## In–Si–O glass (19 at.% In, 17.5 at.% Si and 63.5 at.% O)
ML-r2SCAN+rVV10 results
remark: a learned potential made the glass
density: 4.64 g/cm³

## B–Sr–Sc–O glass (24.6 at.% B, 16 at.% Sr, 2.6 at.% Sc and 56.8 at.% O)
ML-r2SCAN+rVV10 results
remark: a learned potential made the glass
density: 3.39 g/cm³

## Ti₃Sb₄Se₃ glass
ML-r2SCAN+rVV10 results
remark: a learned potential made the glass
density: 5.45 g/cm³

## In–Ga–Mg–Al–O–N glass (25.8 at.% In, 9.6 at.% Ga, 4.8 at.% Mg, 3.5 at.% Al, 42.2 at.% O and 14.1 at.% N)
ML-r2SCAN+rVV10 results
remark: a learned potential made the glass
density: 5.99 g/cm³

## Si–Al–B–P–O glass (22 at.% Si, 6.6 at.% Al, 4.5 at.% B, 1.7 at.% P and 65.1 at.% O)
ML-r2SCAN+rVV10 results
remark: a learned potential made the glass
density: 2.24 g/cm³

## CuTiNiN glass (atomic ratio Cu:Ti:Ni:N = 61:9:8:22)
ML-r²SCAN results
remark: a learned potential made the glass
density: 7.15 g/cm³

## amorphous Fe62Co19P14Al5
ML-r²SCAN results
remark: a learned potential made the glass
density: 7.26 g/cm³

## non-crystalline AlYTi (atomic ratio Al:Y:Ti = 88:6:6)
ML-r²SCAN results
remark: a learned potential made the glass
density: 3.58 g/cm³

## amorphous Cu51Ba26La13Si10 oxide
ML-r2SCAN+rVV10 results
remark: a learned potential made the glass
density: 5.39 g/cm³

## SiAsTeS glass (atomic ratio Si:As:Te:S = 27:7:12:54)
ML-r2SCAN+rVV10 results
remark: a learned potential made the glass
density: 2.56 g/cm³

## Ta–Ti–Hf–O glass (14.2 at.% Ta, 10.5 at.% Ti, 6.2 at.% Hf and 69 at.% O)
ML-r2SCAN+rVV10 results
remark: a learned potential made the glass
density: 6.91 g/cm³

## La–P–O–N glass (20.2 at.% La, 15.2 at.% P, 56.8 at.% O and 7.7 at.% N)
ML-r2SCAN+rVV10 results
remark: a learned potential made the glass
density: 5.06 g/cm³

## amorphous Si28Ge24Se48
ML-r2SCAN+rVV10 results
remark: a learned potential made the glass
density: 3.87 g/cm³

## In–Sn–Ga–O glass (17.9 at.% In, 17.5 at.% Sn, 1.1 at.% Ga and 63.5 at.% O)
ML-r2SCAN+rVV10 results
remark: a learned potential made the glass
density: 6.71 g/cm³

## InGeTe glass (atomic ratio In:Ge:Te = 6:36:58)
ML-r2SCAN+rVV10 results
remark: a learned potential made the glass
density: 5.54 g/cm³

## SnSeS glass (atomic ratio Sn:Se:S = 35:32:33)
ML-r2SCAN+rVV10 results
remark: a learned potential made the glass
density: 4.60 g/cm³

## Ge–Nb–Hf–O glass (16.4 at.% Ge, 10.7 at.% Nb, 4.4 at.% Hf and 68.5 at.% O)
ML-r2SCAN+rVV10 results
remark: a learned potential made the glass
density: 4.52 g/cm³

## Zn–La–O glass (40.4 at.% Zn, 7.7 at.% La and 51.9 at.% O)
ML-r2SCAN+rVV10 results
remark: a learned potential made the glass
density: 5.75 g/cm³

## NbSbSe glass (atomic ratio Nb:Sb:Se = 37:29:34)
ML-r2SCAN+rVV10 results
remark: a learned potential made the glass
density: 6.21 g/cm³

## amorphous B38Zr31Hf31 oxide
ML-r2SCAN+rVV10 results
remark: a learned potential made the glass
density: 5.76 g/cm³

## amorphous As22Ge20Se58
ML-r2SCAN+rVV10 results
remark: a learned potential made the glass
density: 4.29 g/cm³

## Hf–Ti–O–N glass (25.9 at.% Hf, 8.2 at.% Ti, 61.3 at.% O and 4.6 at.% N)
ML-r2SCAN+rVV10 results
remark: a learned potential made the glass
density: 8.39 g/cm³

## AsSbSe glass (atomic ratio As:Sb:Se = 11:8:81)
ML-r2SCAN+rVV10 results
remark: a learned potential made the glass
density: 4.48 g/cm³

## Si–Zr–O–N glass (28 at.% Si, 10.9 at.% Zr, 27.5 at.% O and 33.6 at.% N)
ML-r2SCAN+rVV10 results
remark: a learned potential made the glass
density: 3.63 g/cm³

## amorphous As69Sn26Ge5 oxide
ML-r2SCAN+rVV10 results
remark: a learned potential made the glass
density: 4.61 g/cm³

## SiTeS glass (atomic ratio Si:Te:S = 27:65:8)
ML-r2SCAN+rVV10 results
remark: a learned potential made the glass
density: 4.36 g/cm³

## W–Sr–O–N glass (28.1 at.% W, 3.5 at.% Sr, 29.4 at.% O and 39 at.% N)
ML-r2SCAN+rVV10 results
remark: a learned potential made the glass
density: 7.97 g/cm³

## Al–Na–Ge–Si–O glass (14.6 at.% Al, 9.8 at.% Na, 9.3 at.% Ge, 6.9 at.% Si and 59.3 at.% O)
ML-r2SCAN+rVV10 results
remark: a learned potential made the glass
density: 3.03 g/cm³

## Mg–P–W–O glass (35 at.% Mg, 5.6 at.% P, 2.6 at.% W and 56.8 at.% O)
ML-r2SCAN+rVV10 results
remark: a learned potential made the glass
density: 3.46 g/cm³

## non-crystalline FeCoBC (atomic ratio Fe:Co:B:C = 48:28:17:7)
ML-r²SCAN results
remark: a learned potential made the glass
density: 7.62 g/cm³

## amorphous Y62Zr38 oxynitride with 38% N
ML-r2SCAN+rVV10 results
remark: a learned potential made the glass
density: 5.21 g/cm³

## Si–P–Zr–Al–O glass (22.73 at.% Si, 6.17 at.% P, 2.6 at.% Zr, 0.97 at.% Al and 67.53 at.% O)
ML-r2SCAN+rVV10 results
remark: a learned potential made the glass
density: 2.47 g/cm³